Every entry in this file is a machine-learned estimate of what the listed functional would return, not a calculated or measured result. Some random noise has been added.

Density functional theory with surrogate HSE06 puts the pairing energy (isolated defects minus complex) for neutral pair from neutral constituents for a substitutional P impurity at the O site complexed with a substitutional Pd impurity at the Si site in sinoite (disilicon dinitride oxide) at 3.5 eV.
The binding energy E_b (positive if bound) for neutral defects that surrogate HSE06 assigns to a vacancy of Y next to interstitial Cl in cubic Y2O3 (Ia-3) is about 3.3 eV.
Next is La at the Be position paired with a Pt interstitial in wurtzite BeO, where surrogate HSE06 puts the binding energy (positive if they attract) (between neutral defects) at about 2.19 eV.
Applied to the W_Sn-V_O associate in rutile tin dioxide (P4₂/mnm), surrogate HSE06 gives the pairing energy for neutral defects (energy released on pairing) as about 0.7 eV.
The surrogate HSE06 prediction for the E_bind (isolated defects minus complex) for neutral defects of a Fe–Ca defect pair (Fe_i–Ca_Ge) in rutile GeO2 is 5.0 eV.
For a system consisting of Pt occupying one Mo site directly beside the O-on-S substitution in 1L-MoS$_2$, the surrogate HSE06 defect binding energy (pair and separate parts all uncharged, positive means bound) is 0.7 eV.
The surrogate HSE06 value of the complex binding energy for neutral pair from neutral constituents (energy released on pairing) for an iron–carbon defect pair (Fe_i–C_i) in gallium monoarsenide is 2.80 eV.
With surrogate HSE06, the Eb (energy cost of separating the pair) for neutral defects for Fe at the Zr position adjacent to a vanadium interstitial defect in monoclinic ZrO₂ is 6.6 eV.
Surrogate HSE06 binding energy (positive if they attract) (between neutral defects) for a Be$_\text{Sc}$-Cd$_\text{Sc}$ pair in cubic O$_3$Sc$_2$: about 0.47 eV.
If you need the pair binding energy for neutral defects (positive if bound) for F on As's site next to interstitial Cr in zinc-blende AlAs (F-43m), surrogate HSE06 gives about 1.38 eV.
The value we adopt for the surrogate HSE06 binding energy E$_b$ (neutral pair from neutral constituents, positive means attraction) of a defect pair of a vanadium-on-molybdenum substitution and a tungsten-on-molybdenum substitution in 2H-moly disulfide (#194) is 0.34 eV.
The surrogate HSE06 prediction for the E_bind for neutral pair from neutral constituents (energy cost of separating the pair) of a vanadium interstitial defect adjacent to a vanadium interstitial defect in 2H-WS2 is 1.9 eV.
Q: What is the surrogate HSE06 binding energy E_b (positive = bound) for neutral defects for C on Al's site next to interstitial Cl in α-Al2O3 (R-3c)? A: 7.13 eV.
Our surrogate HSE06 estimate of the binding energy (neutral pair from neutral constituents, energy cost of separating the pair) for H on N's site next to P on N's site in beta-Si3N4 (P63/m) is 0.8 eV.
The surrogate HSE06 prediction for the pairing energy for neutral defects (energy cost of separating the pair) of an Au_i-H_Te pair in zinc-blende CdTe is about 1.4 eV.
The surrogate HSE06 number for the association energy for neutral defects (> 0 is attractive) of As on S's site next to Sc on W's site in 2H-WS2 (P63/mmc) is 0.1 eV.
